- I4/mmm ZrAl3(001) on P4/nmm Bi2OS2(001): ML-r²SCAN+rVV10 with HSE06 band edges (remark: this method failed a lab check) Schottky barrier height for electrons -0.40 eV
- cubic BaNbO3(111) on top of tetragonal ZnF2(100): ML-r²SCAN+rVV10 with HSE06 band edges (remark: this method failed a lab check) Schottky barrier height for electrons 0.65 eV